| formula | space group | theory | DOS at E_F with SOC [per eV per atom] |
|---|---|---|---|
| rhombohedral Pd₂Rh₃Mn₂ | R3̄m | ML-r2SCAN meta-GGA | 0.93 |
| FeNi3Ir2Pd4Pt | P-3m1 | ML-r2SCAN meta-GGA | 0.97 |
| orthorhombic Nb₂MnIrO₈ | Cmmm | ML-r²SCAN+U | 0.189 |
| monoclinic SbSc₂Te₄ | C2/m | ML-r2SCAN meta-GGA | 0.240 |